# Output of a DFT surrogate for real and hypothetical materials (not first-principles results)

Within ML-r2SCAN+rVV10, L12 VRh3 (100)/tetragonal Mo2N (101) (remark: this method failed a lab check) is found to have a work of separation per unit area of 5.37 J m⁻².
Within ML-r2SCAN+rVV10, P-3c1 Mg4Nb2O9(0001) on Pm-3m ScAl3(100), fit 2 (remark: this method failed a lab check) is found to have a work of separation per unit area of 1.32 J m⁻².